Machine-learning estimates, not calculations

According to estimated r2SCAN+rVV10, SiC(111)A [F4̄3m] deposited on ZrO₂(111) [Fm3̄m] has a work of separation (WoS) of 3.1 J m⁻².
According to estimated r2SCAN+rVV10, ScPt(110) [Pm3̄m] deposited on Co₂FeAl(110) [Fm3̄m] has a work of separation (WoS) of 3.5 J m⁻².
At the estimated r2SCAN+rVV10 level, Immm V3B4(110) on P63/mmc BN(0001) (remark: this method failed a lab check: work of separation) shows a work of separation (WoS) of 0.78 J m⁻².
At the estimated r2SCAN+rVV10 level, P42/mnm MgSb2O6(001) on P4/nmm BaHBr(001) shows a work of separation (WoS) of 0.7 J m⁻².
At the estimated r2SCAN+rVV10 level, Ru(0001) [P6₃/mmc] deposited on ScAl₃(110) [Pm3̄m] shows a work of separation (WoS) of 3.81 J m⁻².
According to estimated r2SCAN+rVV10, Li(110) on RhSi(001) (FeSi structure) (remark: this method has passed no lab check, and failed one on pairs that react) has an interfacial cleavage energy of 2.27 J m⁻².
According to estimated r2SCAN+rVV10, I4/mmm Bi2O2Se(101) on R-3m CaCN2(01-12) has a work of separation (WoS) of 0.46 J m⁻².
According to estimated r2SCAN+rVV10, MoB₂(101̄4) [R3̄m] deposited on Ta₂Se(001) [P4/nmm] has a work of separation (WoS) of 0.78 J m⁻².